a-Se<sub>52</sub>Ge<sub>32</sub>Sb<sub>16</sub> by ML-r²SCAN+rVV10 (remark: a learned potential made the glass) → formation energy -0.13 eV/atom